# Approximate values from a learned model (not simulated directly)

Cmc2_1 Rb2S3 (110) covered by Pm-3m YZn (100) / ML-r2SCAN+rVV10 with HSE06 band edges (remark: this method failed a lab check) / n-type Schottky barrier: 1.2 eV
Pm-3m FeRh(100) on Cm InGa3N4(010) [wurtzite (11-20)] / ML-r2SCAN+rVV10 with HSE06 band edges (remark: this method failed a lab check) / n-type Schottky barrier: 0.4 eV
Cmcm BaPd(010) on R-3c Ga2O3(0001) / ML-r2SCAN+rVV10 with HSE06 band edges (remark: this method failed a lab check) / n-type Schottky barrier: 0.4 eV
Pna2_1 MgSiN2 (100) covered by Pm-3m BaNbO3 (100) / ML-r2SCAN+rVV10 with HSE06 band edges (remark: this method failed a lab check) / n-type Schottky barrier: 2.7 eV
F-43m ZnSe (110) covered by Pm-3m Ti3InN (100) / ML-r2SCAN+rVV10 with HSE06 band edges (remark: this method failed a lab check) / n-type Schottky barrier: 0.5 eV
F-43m GaAs (100) covered by Pm-3m PrCd (100), lattice match 4 / ML-r2SCAN+rVV10 with HSE06 band edges (remark: this method failed a lab check; 4f levels left out) / n-type Schottky barrier: 0.7 eV
Fm-3m Ag(111) on Fm-3m CaSe(100), fit 2 / ML-r2SCAN+rVV10 with HSE06 band edges (remark: this method failed a lab check) / n-type Schottky barrier: 1.0 eV
P6_3mc InN (0001)A covered by P6/mmm LaGa2 (0001) / ML-r2SCAN+rVV10 with HSE06 band edges (remark: this method failed a lab check) / n-type Schottky barrier: -0.7 eV
Fm-3m Ag(111) on I4/mmm Ba2ZnN2(001) / ML-r2SCAN+rVV10 with HSE06 band edges (remark: this method failed a lab check) / n-type Schottky barrier: 1.0 eV
F-43m BeS (110) covered by P4_2/mnm Ti2N (111) / ML-r2SCAN+rVV10 with HSE06 band edges (remark: this method failed a lab check) / n-type Schottky barrier: 1.2 eV
P6/mmm BaAg5(0001) on I4/m Ba2CaWO6(101), fit 3 / ML-r2SCAN+rVV10 with HSE06 band edges (remark: this method failed a lab check) / n-type Schottky barrier: 0.8 eV
C2/m TaTe2(20-1) on Cm ScAl3N4(010) [wurtzite (11-20)] / ML-r2SCAN+rVV10 with HSE06 band edges (remark: this method failed a lab check) / n-type Schottky barrier: 3.6 eV
P-3m1 BaMg2As2 (0001) covered by Fm-3m Rh2P (111), lattice match 2 / ML-r2SCAN+rVV10 with HSE06 band edges (remark: this method failed a lab check) / n-type Schottky barrier: 0.7 eV
P4_2/nmc ZrO2 (101) covered by R-3m Pt3Te4 (0001) / ML-r2SCAN+rVV10 with HSE06 band edges (remark: this method failed a lab check) / n-type Schottky barrier: 2.4 eV
R-3m LaAgO2 (11-20) covered by Pnma TiSi (001), lattice match 3 / ML-r2SCAN+rVV10 with HSE06 band edges (remark: this method failed a lab check) / n-type Schottky barrier: 1.0 eV
Pnma YAlO3 (001) covered by P-6m2 NbN (10-10) / ML-r2SCAN+rVV10 with HSE06 band edges (remark: this method failed a lab check) / n-type Schottky barrier: 4.0 eV
I4/mcm W5Si3(100) on P4mm PbTiO3(100) / ML-r2SCAN+rVV10 with HSE06 band edges (remark: this method failed a lab check) / n-type Schottky barrier: 0.5 eV
Pca2_1 ZrO2 (110) covered by P6_222 TaGe2 (0001) / ML-r2SCAN+rVV10 with HSE06 band edges (remark: this method failed a lab check) / n-type Schottky barrier: 1.7 eV
Cm AlGa3N4 (010) [wurtzite (11-20)] covered by Pa-3 CuS2 (100) / ML-r2SCAN+rVV10 with HSE06 band edges (remark: this method failed a lab check) / n-type Schottky barrier: 2.2 eV
I-42d MgSiAs2 (110) covered by P6_3/mmc Ti3Al (0001) / ML-r2SCAN+rVV10 with HSE06 band edges (remark: this method failed a lab check) / n-type Schottky barrier: 0.5 eV
Cm ScAl3N4 (010) [wurtzite (11-20)] covered by Pm-3m CuAu3 (111) / ML-r2SCAN+rVV10 with HSE06 band edges (remark: this method failed a lab check) / n-type Schottky barrier: 2.8 eV
Pnma SrCaGe (001) covered by Fm-3m Ag (111) / ML-r2SCAN+rVV10 with HSE06 band edges (remark: this method failed a lab check) / n-type Schottky barrier: 0.6 eV
R3m GeTe (11-20) covered by P6_3/mmc Ti2AlC (0001) / ML-r2SCAN+rVV10 with HSE06 band edges (remark: this method failed a lab check) / n-type Schottky barrier: 0.3 eV
P-6m2 GaSe (0001) covered by Pa-3 PdSb2 (111), lattice match 2 / ML-r2SCAN+rVV10 with HSE06 band edges (remark: this method failed a lab check) / n-type Schottky barrier: 0.4 eV
Pm-3n Cr3Si(111) on I-42m Cu2HgSiTe4(001) / ML-r2SCAN+rVV10 with HSE06 band edges (remark: this method failed a lab check) / n-type Schottky barrier: 0.5 eV
P-4m2 InGaP2 (100) [zincblende (110)] covered by P2_1/m HfTe3 (001) / ML-r2SCAN+rVV10 with HSE06 band edges (remark: this method failed a lab check) / n-type Schottky barrier: 1.5 eV
Pnma P2O5 (100) covered by I4/m Nb5Se4 (100) / ML-r2SCAN+rVV10 with HSE06 band edges (remark: this method failed a lab check) / n-type Schottky barrier: 0.7 eV
P63/mmc C(0001) on R-3m Al4C3(0001) / ML-r2SCAN+rVV10 with HSE06 band edges (remark: this method failed a lab check) / n-type Schottky barrier: 1.6 eV
P6/mmm ThNi2(10-10) on Cmc21 Zn2PN3(100) / ML-r2SCAN+rVV10 with HSE06 band edges (remark: this method failed a lab check) / n-type Schottky barrier: 2.2 eV
P4_2/nmc HgI2 (001) covered by Pmmn Ag3Sn (100) / ML-r2SCAN+rVV10 with HSE06 band edges (remark: this method failed a lab check) / n-type Schottky barrier: 0.0 eV
Fm-3m SrS (100) covered by Fd-3m PrMg2 (110) / ML-r2SCAN+rVV10 with HSE06 band edges (remark: this method failed a lab check; 4f levels left out) / n-type Schottky barrier: 0.4 eV
R-3m Bi2Te2Se (0001) covered by Pnma TiSi (110) / ML-r2SCAN+rVV10 with HSE06 band edges (remark: this method failed a lab check) / n-type Schottky barrier: -0.8 eV